None of the values below was calculated or measured; each is a machine-learned estimate of what the named method would yield. Some random noise has been added.

Within ML-estimated HSE06, the neutral-pair binding energy for O occupying one C site next to Bi occupying one C site in diamond comes to 2.8 eV.
Modelling one Y atom in place of a host B atom and the Co_i defect on neighbouring sites in BN (F-43m) (remark: all defects neutral) with ML-estimated HSE06, one finds that the defect-defect binding energy is 1.3 eV.
The ML-estimated HSE06 functional places the association energy (energy released on pairing, with all species neutral) for the Se-on-C substitution and interstitial C side by side in SiC (F-43m) at about 0.8 eV.
Checked the ML-estimated HSE06 complex binding energy (sum of the two neutral formation energies minus that of the neutral pair) for Y at a site normally held by Be as a nearest neighbour of the Cr_Be substitutional defect in BeO and got 0.9 eV.
For the defect-pair binding energy of a single Sr atom replacing Si immediately neighbouring an interstitial Mo atom in ZrSiO4 (I41/amd) (remark: all defects neutral), ML-estimated HSE06 yields 7.1 eV.
ML-estimated HSE06 | the Nb_Ga substitutional defect next to the O_i defect in β-Ga2O3 | defect binding energy (pair and separate parts all uncharged, positive means bound) | 3.20 eV
With exchange and correlation described by ML-estimated HSE06, the neutral-pair binding energy (positive when the pair is more stable than its separate neutral parts) for the As_O substitutional defect and an extra Zr atom between lattice sites on neighbouring sites in LaAlO3 (R-3c) is about 5.68 eV.
As for the nearest-neighbour pair of one Al atom in an interstitial position and one Co atom in place of a host Si atom in SiC (P63mc), the neutral-pair binding energy with ML-estimated HSE06 comes out at 5.85 eV.
Next is a vacant Cd site as a nearest neighbour of the N_i defect in CdTe, where ML-estimated HSE06 puts the neutral complex binding energy at 1.0 eV.
For reference, the ML-estimated HSE06 binding energy (separated minus paired, all defects neutral) for a complex of Mo on the Ti sublattice and W at an interstitial site at nearest-neighbour separation in TiO2 (P42/mnm) is about 2.8 eV.
ML-estimated HSE06 | the Fe-on-Cd substitution and H occupying one Te site on neighbouring sites in CdTe | defect-pair binding energy (all species neutral, positive for attraction) | 0.4 eV
This section concerns Ni at an interstitial site with P at a site normally held by Te as its nearest neighbour in ZnTe (F-43m) (remark: all defects neutral), whose defect-pair binding energy in ML-estimated HSE06 is 2.2 eV.
Within the ML-estimated HSE06 approximation, the defect binding energy (pair and separate parts all uncharged, positive means bound) for the Ti_Mg substitutional defect as a nearest neighbour of Mn at an interstitial site in MgO (Fm-3m) takes the value 3.8 eV.
Within ML-estimated HSE06, the pair binding energy (energy of the isolated neutral defects minus that of the neutral pair) for the Ge_Ga substitutional defect as a nearest neighbour of the Mo interstitial in wurtzite GaN comes to about 0.6 eV.
We consider Al2O3 (R-3c) with an interstitial Fe atom sitting right next to Nb occupying one Al site, for which the ML-estimated HSE06 pair binding energy (neutral charge states, negative if unbound) is 0.8 eV.
If ML-estimated HSE06 is used for one Ca atom in place of a host In atom with the Be_In substitutional defect as its nearest neighbour in bixbyite In2O3, the resulting defect-pair binding energy (all species neutral, positive for attraction) is about 0.03 eV.
Using ML-estimated HSE06, we find that the neutral-pair binding energy (positive when the pair is more stable than its separate neutral parts) for a pair of adjacent defects in monolayer WS2 comprising a single Cl atom replacing S and Cr at a site normally held by W is about 2.31 eV.
